Throughout this document, values are a machine-learned model's estimates of what the named functional would produce, not calculations or measurements. Some random noise has been added.

This section concerns a layer of Cu(111) on a substrate of MgB2(10-11) with 8.9 atoms of sulfur per square nanometre sandwiched between them (remark: this method has passed no lab check, and failed one on pairs that react), whose film-substrate work of separation (including relaxation, with the impurity remaining on the surface where it is more stable) in ML-predicted r2SCAN+rVV10 is 1.37 J/m2.
The ML-predicted DFT-HSE06 value of the association energy (positive means attraction) for neutral defects for a nearest-neighbor Zn_i–Fe_i pair in hexagonal lanthanum sesquioxide is about 1.08 eV.
With ML-predicted DFT-r2SCAN, the best-site segregation energy (interface minus semiconductor interior) for HfSiO4 on Si(100) with an interstitial iron atom at the interface (remark: an idealized interface; a learned potential made the glass) is 0.2 eV.
When a vacancy–magnesium defect pair (v_O–Mg_Sn) in tetragonal tin monoxide is treated with ML-predicted DFT-HSE06, the pairing energy for neutral defects (positive means attraction) is 1.08 eV.
In ML-predicted DFT-HSE06, the association energy for neutral pair from neutral constituents (energy cost of separating the pair) associated with a Zr interstitial defect next to a Hf interstitial defect in 4H-CSi is 2.8 eV.
For the relaxed work of separation for Au(001) deposited over 3.5 chlorine atoms per square nanometre on TaN-terminated Ta2N(10-11) (remark: not checked against measurements), the ML-predicted DFT-r2SCAN value is 0.69 J/m2.
For a system consisting of an interface holding nitrogen at 2.9 atoms per nm² between In(101) and tetragonal zirconia-type HfO2(001) (remark: this method failed a lab check: a work of adhesion's change between two substrates), the ML-predicted r2SCAN+rVV10 work of separation (relaxed, with the impurity staying on whichever surface gives the lower energy) is 0.7 J/m2.
As for interstitial fluorine at the boundary between Si(111) and a film of Nb3In (remark: an idealized interface), the interfacial dopant segregation energy with ML-predicted DFT-r2SCAN comes out at -1.5 eV.
System: a Zr–S defect pair (Zr_B–S_i) in BN (No. 216); functional: ML-predicted DFT-HSE06; binding energy E_b (positive = bound) for neutral pair from neutral constituents: 4.9 eV.
In the ML-predicted DFT-HSE06 description of the vacancy-centred Ga2SeV cluster in diamond cubic Si (remark: all defects neutral), the overall binding energy is 5.4 eV.
